crystal	space group	case	method	remark	result
Na in Mo at 700 K	-	-	ML-r²SCAN	-	free energy of segregation to grain boundaries -1.13 eV
InS3Sc	#36	scandium monovacancy, in the growth that favours it most	ML-r²SCAN+rVV10 with HSE06 band edges	further charges may be stable	formation energy with Fermi level in mid gap 1.86 eV
interface between Mg (0001) and Ca-terminated CaZrO3 (010) (orthorhombic perovskite structure)	-	-	ML-r²SCAN+rVV10	this method failed a lab check	work of separation 0.81 J/m²
InGaSb (In content 25%)/GaSb heterojunction, strained to In0.4375Ga0.5625Sb (001)	-	-	ML-HSE06+SOC	this method failed a lab check	hole barrier from the first layer into the second -0.06 eV
Ge2ScO4	C2/c	(111) surface, from the bulk band edges	ML-r²SCAN	-	ionization energy 5.69 eV
interface between Co (0001) and LaScO3 (100) (orthorhombic perovskite structure)	-	-	ML-r²SCAN+rVV10 with HSE06 band edges	-	electron barrier 2.24 eV
B4O7Sr	#62	(100) surface, from the bulk band edges	ML-r²SCAN	-	ionization energy 5.90 eV
F6MoPb	#2	-	ML-r²SCAN	-	electronic permittivity 2.99